{"compound": "(011)-oriented ScTa2N2 surface", "space_group": "Immm, No. 71", "method": "an ML model of the study of adsorption in HSE06 (starting from r2SCAN's structures)", "adsorption energy of OH by HSE06 [eV]": -2.21}
{"compound": "(110)-oriented HfV2Ni6Pd3 surface", "space_group": "I-4, No. 82", "method": "ML-RPBE", "adsorption energy of S by RPBE [eV]": -2.29}
{"compound": "(103)-oriented Y8Ni2Ru surface", "space_group": "C2/m, No. 12", "method": "ML-r2SCAN meta-GGA", "adsorption energy of Cl by r2SCAN [eV]": -3.35}
{"compound": "(120)-oriented AgSbSe surface", "space_group": "Pmn21, No. 31", "method": "an ML model of the study of adsorption in HSE06 (starting from r2SCAN's structures)", "adsorption energy of H2O by HSE06 [eV]": -0.26}
{"compound": "CuPd7Pt24", "space_group": "P2/m", "system": "(011) surface", "method": "ML-RPBE", "adsorption energy of H by RPBE [eV]": -0.45}
{"compound": "(100)-oriented Mg2Cr3IrO8 surface", "space_group": "P4332, No. 212", "method": "an ML model of the study of adsorption in HSE06 (starting from r2SCAN's structures)", "adsorption energy of H by HSE06 [eV]": -0.89}
{"compound": "(114)-oriented LiGa3As2S2 surface", "space_group": "P-4m2, No. 115", "method": "ML-RPBE", "adsorption energy of H by RPBE [eV]": 0.59}
{"compound": "(111)-oriented NpCo7 surface", "space_group": "Fm-3m, No. 225", "method": "ML-BEEF-vdW, on RPBE's structures", "adsorption energy of CO by BEEF-vdW [eV]": -1.70}
{"compound": "(001)-oriented AgMgFeAl2NbO8 surface", "space_group": "C2/m, No. 12", "method": "ML-RPBE", "adsorption energy of O by RPBE [eV]": 1.94}
{"compound": "(01-18)-oriented RhAu3Sb2 surface", "space_group": "R-3m, No. 166", "method": "ML-RPBE", "adsorption energy of N by RPBE [eV]": 1.64}
{"compound": "(111)-oriented fcc copper surface", "method": "ML-RPBE", "adsorption energy of CH3 by RPBE [eV]": 1.16}
{"compound": "Rh3Si", "space_group": "I4/mmm", "system": "(114) surface", "method": "ML-RPBE", "adsorption energy of OH by RPBE [eV]": 0.18}
{"compound": "Sr2YZn", "space_group": "Pnma", "system": "(010) surface", "method": "an ML model of the study of adsorption in HSE06 (starting from r2SCAN's structures)", "adsorption energy of S by HSE06 [eV]": -3.47}
{"compound": "(10-10)-oriented CeTiMo2N2 surface", "space_group": "P6mm, No. 183", "method": "ML-RPBE", "adsorption energy of O by RPBE [eV]": -2.43}
{"compound": "NbAu", "space_group": "P4/nmm", "system": "(001) surface", "method": "ML-r2SCAN meta-GGA", "adsorption energy of CO by r2SCAN [eV]": -0.77}
{"compound": "(100)-oriented Mg3Zn2Fe6Sb4 surface", "space_group": "Pmmn, No. 59", "method": "ML-RPBE", "adsorption energy of O by RPBE [eV]": -0.97}